Surrogate-model predictions for known or invented materials (not calculations).

With ML-DFT (r2SCAN), we obtain for F6 Te1 Zn1 (R-3) a hole eff. mass of 1.46 m0.
With ML-DFT (r2SCAN), we obtain for Cu1 In1 La2 S5 (Cmc21) a hole eff. mass of 1.21 m0.
Calculations on Na7Ta16Tl8AgS32 (Imm2) with ML-DFT (r2SCAN) yield a hole eff. mass of 1.27 m0.
Calculations on Ag6 Ge1 O8 Se1 (I41/amd) with ML-HSE06 + SOC yield a hole eff. mass of 1.29 m0.
Calculations on yttrium indate (YInO3) (Imma) with ML-DFT (r2SCAN) yield a hole eff. mass of 1.22 m0.
Calculations on IrNb(PS4)3 (Iba2) with ML-DFT (r2SCAN) yield a hole eff. mass of 5.6 m0.
With ML-DFT (r2SCAN), we obtain for Bi1 Nb1 O6 Sn1 (P-31c) a hole eff. mass of 0.60 m0.
With ML-DFT (r2SCAN), we obtain for LiCaRhBr6 (P-31c) a hole eff. mass of 4.1 m0.